Properties predicted by machine learning

ML-HSE06+D3 run on Na9Co2O7 (Pca21) finished: predicted minimum direct energy gap = 3.15 eV
ML-r2SCAN+rVV10 shifted to the HSE06 gap run on samarium oxyiodide (#129) finished: direct absorption onset at α = 1 μm⁻¹ = 5.09 eV